Estimated by a model fitted to DFT

Calculations on P-43m Cu3VS4(100) on Fm-3m AgCl(100) with ML-estimated r2SCAN+rVV10 yield an ideal work of separation (W_sep) of 0.89 J/m^2.
With ML-estimated r2SCAN+rVV10, we obtain for MgO (100) on a PbF2 (111) substrate an ideal work of separation (W_sep) of 0.55 J/m^2.
With ML-estimated r2SCAN+rVV10, we obtain for P4/mbm Ta3B2(100) on Pnma YF3(010) (remark: this method failed a lab check: work of separation) an ideal work of separation (W_sep) of 0.9 J/m^2.
With ML-estimated r2SCAN+rVV10, we obtain for Ta2C (10-10) on a HfO2 (010) [Pbca] substrate (remark: this method failed a lab check: work of separation) an ideal work of separation (W_sep) of 2.91 J/m^2.
With ML-estimated r2SCAN+rVV10, we obtain for InTe (110) on a Ti5Te4 (110) substrate an ideal work of separation (W_sep) of 0.59 J/m^2.
Calculations on InGaAs2 (001) [zincblende (100)] on an InN (10-10) substrate with ML-estimated r2SCAN+rVV10 yield an ideal work of separation (W_sep) of 1.54 J/m^2.
Calculations on Ni3Si (110) on a Nb3Al2C (100) substrate with ML-estimated r2SCAN+rVV10 yield an ideal work of separation (W_sep) of 4.77 J/m^2.
Calculations on TaNi3 (010) on an YGa2 (10-11) substrate with ML-estimated r2SCAN+rVV10 yield an ideal work of separation (W_sep) of 3.56 J/m^2.
Calculations on Os (0001) on a SnSe (100) [Pnma] substrate with ML-estimated r2SCAN+rVV10 (remark: this method failed a lab check: work of separation) yield an ideal work of separation (W_sep) of 1.64 J/m^2.
Calculations on the Na (110)–Nb2C (01−12) interface with ML-estimated r2SCAN+rVV10 (remark: this method has passed no lab check, and failed one on pairs that react) yield a separation work of 1.13 J/m^2.
Calculations on Ru5Si3 (100) on a Zr3AlN (001) substrate with ML-estimated r2SCAN+rVV10 yield an ideal work of separation (W_sep) of 4.38 J/m^2.
With ML-estimated r2SCAN+rVV10, we obtain for Pm-3m NdCd(110) on P4/mbm Hf3Si2(100) an ideal work of separation (W_sep) of 2.58 J/m^2.
With ML-estimated r2SCAN+rVV10, we obtain for Ru (10-11) on a LuN (100) substrate (remark: this method failed a lab check: work of separation) an ideal work of separation (W_sep) of 2.25 J/m^2.
Calculations on Pd4S (001) on a Zr2Si (101) substrate with ML-estimated r2SCAN+rVV10 yield an ideal work of separation (W_sep) of 4.66 J/m^2.
With ML-estimated r2SCAN+rVV10, we obtain for Pnma TlF3(101) on P41212 SiO2(100) an ideal work of separation (W_sep) of 2.28 J/m^2.
Calculations on InBi (001) on a MgSb2O6 (001) substrate with ML-estimated r2SCAN+rVV10 (remark: this method failed a lab check: work of separation) yield an ideal work of separation (W_sep) of 1.28 J/m^2.
With ML-estimated r2SCAN+rVV10, we obtain for I4/mmm WSi2(101) on Fm-3m NiSi2(110) an ideal work of separation (W_sep) of 2.52 J/m^2.
Calculations on ZrS (001) on a TiW (100) [bcc (100)] substrate with ML-estimated r2SCAN+rVV10 yield an ideal work of separation (W_sep) of 2.28 J/m^2.
With ML-estimated r2SCAN+rVV10, we obtain for the Ni (111)–MoO2 (100) interface (remark: this method has passed no lab check, and failed one on pairs that react) a separation work of 2.05 J/m^2.
With ML-estimated r2SCAN+rVV10, we obtain for cubic HfO2 (111) on a Na2PtO2 (011) substrate an ideal work of separation (W_sep) of 0.73 J/m^2.
With ML-estimated r2SCAN+rVV10, we obtain for SiTe2 (0001) on a Nb4O5 (100) substrate an ideal work of separation (W_sep) of 2.39 J/m^2.
With ML-estimated r2SCAN+rVV10, we obtain for Pd7Se2 (001) on a tetragonal GeO2 (100) substrate (remark: this method failed a lab check: work of separation) an ideal work of separation (W_sep) of 0.64 J/m^2.
Calculations on YZn (100) on a cubic C (100) substrate with ML-estimated r2SCAN+rVV10 (remark: this method failed a lab check: work of separation) yield an ideal work of separation (W_sep) of 4.96 J/m^2.
With ML-estimated r2SCAN+rVV10, we obtain for P21/c SrBiO3(011) on P-3m1 MgAl2C2(0001) an ideal work of separation (W_sep) of 1.57 J/m^2.
Calculations on Rb2SnCl6 (111) on an InN (0001)A substrate with ML-estimated r2SCAN+rVV10 yield an ideal work of separation (W_sep) of 0.71 J/m^2.
Calculations on TiSi2 (001) [Fddd] on a hexagonal YSi2 (10-10) substrate with ML-estimated r2SCAN+rVV10 yield an ideal work of separation (W_sep) of 2.24 J/m^2.
With ML-estimated r2SCAN+rVV10, we obtain for the Ti (0001)–Si-terminated CoSi (111) interface (remark: this method has passed no lab check, and failed one on pairs that react) a separation work of 4.83 J/m^2.
Calculations on FeAl3Si2 (110) on a TaN (11-20) [P-62m] substrate with ML-estimated r2SCAN+rVV10 yield an ideal work of separation (W_sep) of 2.19 J/m^2.
With ML-estimated r2SCAN+rVV10, we obtain for NbIr (110) on an InSb (110) substrate (remark: this method failed a lab check: work of separation) an ideal work of separation (W_sep) of 2.31 J/m^2.
Calculations on R-3c TeO3(01-12) on R-3c RhF3(01-12) with ML-estimated r2SCAN+rVV10 yield an ideal work of separation (W_sep) of 2.71 J/m^2.
Calculations on Ir (111) on an YTaO4 (010) substrate with ML-estimated r2SCAN+rVV10 (remark: this method failed a lab check: work of separation) yield an ideal work of separation (W_sep) of 0.96 J/m^2.
With ML-estimated r2SCAN+rVV10, we obtain for CdTe (110) on a GaP (110) substrate an ideal work of separation (W_sep) of 0.59 J/m^2.